| Crystal | Symmetry | Method | Predicted direct band gap [eV] |
|---|---|---|---|
| RbGaSe2 | I-4m2, #119 | ML-r2SCAN+rVV10 | 2.12 |
| Al2Sn3Te3Se3 | C2/m | ML-r2SCANh | 1.27 |
| potassium metaphosphate | P2/m, #10 | ML-DFT-PBEsol | 4.98 |
| MgIn2Al4Se8 | P422, #89 | ML-r2SCAN+rVV10 | 1.94 |
| Ba3Gd2WO9 | Immm, #71 | ML-DFT (r2SCAN) | 2.68 |
| Ag3Sc2IrO6 | C2/m, #12 | ML-hybrid DFT (HSE06) | 2.70 |
| Cs3Ag(OCN)4 | P21/c, #14 | ML-hybrid DFT (HSE06) | 5.34 |
| Y4GaBiTe9 | Aea2 | ML-hybrid DFT (HSE06) | 1.55 |
| Hf7Th8TiO32 | I41/a | ML-hybrid DFT (HSE06) | 5.23 |
| TeNO5 | C2/c, #15 | ML-DFT (r2SCAN) | 0.77 |
| Hf3W4S14 | P312, #149 | ML-hybrid DFT (HSE06) | 1.53 |
| Ag2NaVBr6 | Fm-3m, #225 | ML-hybrid DFT (HSE06) | 2.25 |
| NaSrF3 | Pnma | ML-r2SCAN+U | 7.33 |
| CsKZn3O4 | C2/c | ML-hybrid DFT (HSE06) | 3.23 |
| Pb4Sn2TaAsO13 | C2, #5 | ML-r2SCANh | 2.96 |
| Cs2RbInF6 | Fm-3m, #225 | ML-hybrid DFT (HSE06) | 7.90 |